Surrogate-model predictions

Within ML-estimated hybrid DFT (HSE06), Si migration by the interstitial mechanism in HfO2 (space group P21/c) (monoclinic, charge +2) is found to have a migration barrier of 2.75 eV.
A pair made of Sr substituting for Si and N substituting for O in α-quartz silica (space group P3<sub>2</sub>21) was studied in ML-predicted hybrid DFT (HSE06), where its binding energy (positive if they attract) (N_O(0) + Sr_Si(-2) → N_O–Sr_Si(-2)) equals 0.18 eV.
Within ML-hybrid DFT (HSE06), N on S's site next to Sr on W's site in 2H-WS2 (space group P63/mmc) is found to have a binding energy (positive if they attract) (between neutral defects) of 0.88 eV.
Within ML-predicted hybrid DFT (HSE06), a pair made of interstitial Co and substitutional Sb in diamond-cubic germanium is found to have a binding energy (positive if they attract) (Sb_Ge(+1) + Co_i(+1) → Sb_Ge–Co_i(+2)) of -0.35 eV.
Ni on Zr's site next to Y on Zr's site in monoclinic ZrO2 (space group P21/c) was studied in ML-predicted hybrid DFT (HSE06), where its binding energy (positive if they attract) (Fermi level at the conduction band's bottom) equals -0.34 eV.
Within surrogate hybrid DFT (HSE06), Mg on C's site next to Mn on Si's site in 4H-SiC (space group P63mc) is found to have a binding energy (positive if they attract) (Mg_C(-1) + Mn_Si(-1) → Mg_C–Mn_Si(-2)) of 0.8 eV.
Within ML-estimated hybrid DFT (HSE06), a pair made of Si substituting for Ga and B substituting for Ga in β-gallium(III) oxide is found to have a binding energy (positive if they attract) (between neutral defects) of 0.07 eV.
Within surrogate hybrid DFT (HSE06), a pair made of Fe substituting for Al and F substituting for O in alpha-aluminum oxide (space group R-3c) (remark: shallow levels aren't counted) is found to have a transition level above valence band (+1/0) of 3.53 eV.
A pair made of Y substituting for Al and Sr substituting for La in rhombohedral perovskite LAO was studied in ML-hybrid DFT (HSE06), where its binding energy (positive if they attract) (Fermi level at the conduction band's bottom) equals 0.06 eV.
Zn on Y's site next to interstitial Mn in cubic Y2O3 (space group Ia-3) was studied in estimated hybrid DFT (HSE06), where its binding energy (positive if they attract) (Zn_Y(-1) + Mn_i(-1) → Zn_Y–Mn_i(-2)) equals 0.79 eV.
A pair made of interstitial H and Fe substituting for Zn in zincblende zinc sulphide (space group F-43m) was studied in surrogate hybrid DFT (HSE06), where its binding energy (positive if they attract) (between neutral defects) equals 0.59 eV.
Within estimated hybrid DFT (HSE06), a pair made of a N monovacancy and Sc substituting for Si in sinoite (disilicon dinitride oxide) is found to have a binding energy (positive if they attract) (Sc_Si(+1) + v_N(+1) → Sc_Si–v_N(+2)) of 3.21 eV.
Within ML-estimated DFT (r2SCAN), S diffusing interstitially in scandia (space group Ia-3) (bixbyite, q = -2) is found to have a migration barrier of 1.88 eV.
Within ML-DFT (r2SCAN), Cu diffusing interstitially in indium phosphide (space group F-43m) (zinc-blende, q = +2) is found to have a migration barrier of 0.69 eV.
Ru diffusing interstitially in ordered In<sub>0.5</sub>Ga<sub>0.5</sub>As (space group P-4m2) (ordered zinc-blende, q = +2) was studied in estimated hybrid DFT (HSE06), where its migration barrier equals 0.97 eV.
A pair made of interstitial Mn and interstitial Co in wurtzite aluminum nitride (space group P6<sub>3</sub>mc) was studied in ML-estimated hybrid DFT (HSE06), where its binding energy (positive if they attract) (Co_i(-1) + Mn_i(0) → Co_i–Mn_i(-1)) equals 0.91 eV.
Within ML-predicted hybrid DFT (HSE06), a pair made of Cl substituting for O and Ba substituting for Si in zirconium silicate (space group I4<sub>1</sub>/amd) is found to have a binding energy (positive if they attract) (Fermi level at mid-gap) of 1.76 eV.
Within estimated hybrid DFT (HSE06), a pair made of O substituting for As and O substituting for As in zincblende gallium arsenide (remark: shallow levels aren't counted) is found to have a transition level below conduction band (+2/0) of 0.87 eV.
Within ML-predicted hybrid DFT (HSE06), a pair made of Hf substituting for Ga and As substituting for Ga in IGZO (space group P2/m) (long-range-ordered alloy) (remark: shallow levels aren't counted) is found to have a transition level above valence band (+3/+1) of 2.33 eV.
Within surrogate DFT (r2SCAN), vacancy-mediated N diffusion on the Al sublattice in aluminum (space group Fm-3m) (fcc) is found to have a migration barrier of 1.42 eV.
Within ML-hybrid DFT (HSE06), a pair made of an O monovacancy and K substituting for Si in zircon-type hafnium silicate (remark: shallow levels aren't counted) is found to have a transition level above valence band (+1/-1) of 2.11 eV.
Within ML-hybrid DFT (HSE06), Cl on C's site next to P on C's site in C (space group Fd-3m) (remark: shallow levels aren't counted) is found to have a transition level below conduction band (+3/+2) of 4.16 eV.
Se on Si's site next to interstitial F in diamond cubic Si (space group Fd-3m) was studied in surrogate hybrid DFT (HSE06) (remark: shallow levels aren't counted), where its transition level above valence band (+1/0) equals 1.11 eV.
Within estimated hybrid DFT (HSE06), a pair made of vanadium substituting for Si and Ga substituting for Si in zincblende Si<sub>0.5</sub>Ge<sub>0.5</sub> (long-range-ordered alloy) is found to have a binding energy (positive if they attract) (Ga_Si(-1) + vanadium_Si(0) → Ga_Si–vanadium_Si(-1)) of 0.08 eV.
A pair made of interstitial Na and Mg substituting for Zn in zincblende zinc selenide was studied in surrogate hybrid DFT (HSE06), where its binding energy (positive if they attract) (Fermi level at the conduction band's bottom) equals 0.07 eV.
A pair made of F substituting for O and C substituting for Hf in ordered Hf<sub>0.5</sub>Zr<sub>0.5</sub>O<sub>2</sub> (space group Pc) (long-range-ordered alloy) was studied in surrogate hybrid DFT (HSE06) (remark: shallow levels aren't counted), where its transition level above valence band (-3/-5) equals 5.11 eV.
Within surrogate hybrid DFT (HSE06), a pair made of N substituting for O and Be substituting for Zn in zincite (zinc oxide) (remark: shallow levels aren't counted) is found to have a transition level above valence band (+4/+3) of 0.07 eV.
Within surrogate hybrid DFT (HSE06), a pair made of Si substituting for Ti and Si substituting for Sr in tetragonal STO (space group I4/mcm) (remark: shallow levels aren't counted) is found to have a transition level above valence band (+2/0) of 3.06 eV.
A pair made of C substituting for N and Ba substituting for Si in beta-silicon nitride (space group P6<sub>3</sub>/m) was studied in ML-predicted hybrid DFT (HSE06), where its binding energy (positive if they attract) (Ba_Si(+2) + C_N(+1) → Ba_Si–C_N(+3)) equals 2.27 eV.
Vacancy-mediated Ca diffusion on the Ga sublattice in gallium phosphide (space group F-43m) (zinc-blende, q = -4) was studied in estimated hybrid DFT (HSE06), where its migration barrier equals 2.27 eV.
A pair made of F substituting for O and C substituting for O in rutile titanium dioxide was studied in ML-estimated hybrid DFT (HSE06), where its binding energy (positive if they attract) (C_O(+4) + F_O(+1) → C_O–F_O(+5)) equals 0.08 eV.
Na diffusing interstitially in magnesium oxide (space group Fm-3m) (rock-salt, q = +1) was studied in ML-estimated hybrid DFT (HSE06), where its migration barrier equals 1.15 eV.